A fitted model's guesses for real and hypothetical materials:

Compound	Space group	Case	Theory	Remark	Result
strontium orthotellurate	P2$_1$/c, No. 14	vacant O site (Vac$_{O}$)	ML-DD-RSH-CAM	further charges may be stable	(+/0) donor level above the valence band 3.8 eV
scandium tantalate	Pbcn, No. 60	-	ML-r2SCAN	-	electron band mass 1.8 m₀